Approximate values: calculated results with some random noise added.

Note on diffusion of ruthenium-site tin via ruthenium vacancies in hcp Ru (P63/mmc): impurity-vacancy binding energy (positive for attraction) with approximate r²SCAN is about 0.63 eV.
In approximate r²SCAN, the impurity-vacancy binding energy (positive for attraction) associated with Ge migration by the vacancy mechanism in Au (Fm-3m, fcc, on Au's site, paired with a vacancy of Au) is 0.15 eV.
Turning to diffusion of platinum-site copper via platinum vacancies in fcc Pt (Fm-3m), the approximate r²SCAN impurity-vacancy binding energy (positive for attraction) amounts to -0.03 eV.
Based on approximate r²SCAN, the impurity-vacancy binding energy (positive for attraction) for diffusion of titanium-site tungsten via titanium vacancies in hcp Ti (P63/mmc) is estimated at about 0.2 eV.
For diffusion of molybdenum-site aluminum via molybdenum vacancies in bcc Mo (Im-3m), approximate r²SCAN gives the impurity-vacancy binding energy (positive for attraction) as 0.13 eV.
For the impurity-vacancy binding energy (positive for attraction) for diffusion of ruthenium-site rhenium via ruthenium vacancies in hcp Ru (P63/mmc), the approximate r²SCAN value is about 0.03 eV.
The table lists the approximate r²SCAN impurity-vacancy binding energy (positive for attraction) for Nb migration by the vacancy mechanism in W (Im-3m, bcc, on W's site, paired with a vacancy of W) as 0.04 eV.
Result for diffusion of tantalum-site zinc via tantalum vacancies in bcc Ta (Im-3m), approximate r²SCAN level, impurity-vacancy binding energy (positive for attraction): 0.33 eV.
According to approximate r²SCAN, the impurity-vacancy binding energy (positive for attraction) for diffusion of aluminum-site indium via aluminum vacancies in fcc Al (Fm-3m) equals about 0.36 eV.
At the approximate r²SCAN level, the impurity-vacancy binding energy (positive for attraction) for Ge migration by the vacancy mechanism in W (Im-3m, bcc, on W's site, paired with a vacancy of W) is about 0.65 eV.
